Learned estimates of DFT results for real and hypothetical materials (not calculations).

[ML-r2SCAN with HSE06's shift] amorphous zirconium silicon oxide (Si/(Zr+Si) = 0.24) (remark: a learned potential made the glass; this method failed a lab check): predicted Tauc gap = 5.27 eV